Estimates for ideal, clean interfaces

LaBi(100)/Ca3PN(100) stack; estimated r²SCAN+rVV10 (remark: this method failed a lab check: work of separation); W_sep 1.28 J/m2
WC(10-10)/Nb3Si(100) stack; estimated r²SCAN+rVV10; W_sep 4.27 J/m2
ZrC(100)/CuAu3(110) stack; estimated r²SCAN+rVV10; W_sep 2.47 J/m2
Fm-3m HgF2(111) on Fm-3m RbCl(100); estimated r²SCAN+rVV10; W_sep 0.42 J/m2